# Values estimated by a neural network for possibly hypothetical materials (not calculations)

Ba4Sb2S (space group I4/mmm), (210) surface, from the bulk band edges
functional: ML-r2SCAN+rVV10
E_vac − E_VBM: 2.89 eV

FeGa3 (space group P4_2/mnm, tetragonal), (100) slab, from the bulk band edges
functional: ML-HSE06 hybrid DFT
E_vac − E_VBM: 4.68 eV

CdAl2S4 (space group P21/c), (010) surface, from the bulk band edges
functional: ML-r2SCAN+rVV10
E_vac − E_VBM: 7.22 eV

SrLa2O6 (space group Fddd, orthorhombic), (011) slab, from the bulk band edges
functional: ML-r2SCAN meta-GGA
E_vac − E_VBM: 4.89 eV

Zn5Co2O8 (space group Cm, monoclinic), (010) slab, from the bulk band edges
functional: ML-HSE06 hybrid DFT
E_vac − E_VBM: 6.62 eV

C10H8CaF4O6 (space group R3m, rhombohedral), (0001) slab, from the bulk band edges
functional: ML-r2SCAN+rVV10
E_vac − E_VBM: 6.35 eV

C6H2CaO4S (space group Pbcm), (010) surface, from the bulk band edges
functional: ML-HSE06 hybrid DFT
E_vac − E_VBM: 6.38 eV

AgAl3As2Se2 (space group P-4m2, tetragonal), (110) slab, from the bulk band edges
functional: ML-r2SCAN meta-GGA
E_vac − E_VBM: 5.49 eV

Zn2NiO3 (space group Immm, orthorhombic), (010) slab, from the bulk band edges
functional: ML-HSE06 hybrid DFT
E_vac − E_VBM: 5.75 eV

Li2CaSiO4 (space group I-42m), (101) surface, from the bulk band edges
functional: ML-r2SCAN meta-GGA
E_vac − E_VBM: 4.96 eV

AlP (space group P6_3mc, hexagonal), (10-10) slab, from the bulk band edges
functional: ML-HSE06 hybrid DFT
E_vac − E_VBM: 6.12 eV

Y2TiO5 (space group Cmcm), (100) surface, from the bulk band edges
functional: ML-r2SCAN+U
E_vac − E_VBM: 5.75 eV

Ba8Al3In3Hg2Se17 (space group Cmc2_1, orthorhombic), (010) slab, from the bulk band edges
functional: ML-r2SCAN+rVV10
E_vac − E_VBM: 5.16 eV

CaPoO3 (space group R-3, rhombohedral), (0001) slab, from the bulk band edges
functional: ML-r2SCAN meta-GGA
E_vac − E_VBM: 4.12 eV

GeF4 (space group P21/c), (001) surface, from the bulk band edges
functional: ML-r2SCAN meta-GGA
E_vac − E_VBM: 11.13 eV

ordered CdTe0.5S0.5 (space group I-42d, tetragonal), (001) slab, from the bulk band edges
functional: ML-r2SCAN+rVV10
E_vac − E_VBM: 5.53 eV